compound	symmetry	case	method	remark	result
a-SiO$_2$-MgO-Al$_2$O$_3$ (molar ratio 61.1:35.2:3.6)	-	-	ML-r²SCAN	a learned potential made the glass	ε(0) 6.11
Na$_{0.5}$Ag$_{0.5}$NbO$_3$/NaSbO$_3$ (substrate: Sr$_{0.5}$Pb$_{0.5}$TiO$_3$(001))	-	-	an ML model of a dielectric-dependent hybrid with spin–orbit coupling	this method failed a lab check	conduction-band offset (NaSbO$_3$ minus Na$_{0.5}$Ag$_{0.5}$NbO$_3$) -0.70 eV
Hg2GeSnSb4	I-4	-	ML-r²SCAN	-	ΔH$_f$ 0.04 eV/atom
W	Pm-3n	dilute Ga solute	ML-r²SCAN	-	enthalpy of solution from the pure element 0.50 eV
Ca$_2$LaNbO$_6$	No. 7	magnesium incorporated on the lanthanum sublattice	ML-DD-RSH-CAM	further charges may be stable	trap level E$_t$ − E$_v$ (0/−) 2.04 eV
TaVMo$_2$B$_4$	No. 38	-	ML-r²SCAN	-	ΔH$_f$ -0.71 eV/atom
Ba2TaPbN	P21/m	-	ML-HSE	-	predicted electronic band gap 0.00 eV
C$_{18}$H$_{13}$Cl$_2$NO$_3$	No. 2	-	ML-r2SCAN+rVV10	-	m$_h$* 9.9 mₑ
MgGaO$_2$Cl	No. 12	-	ML-DD-r2SCANH with spin-orbit coupling	-	predicted electronic band gap 6.97 eV
PbMgIrO$_6$	No. 163	-	ML-HSE	-	predicted electronic band gap 1.17 eV
ZrMn5C6	C2/m	(131) surface	ML-RPBE	-	DFT-RPBE OH adsorption energy -0.29 eV
NaCoGeO3(OH)	P212121	-	ML-r²SCAN	-	m$_h$* 14.8 mₑ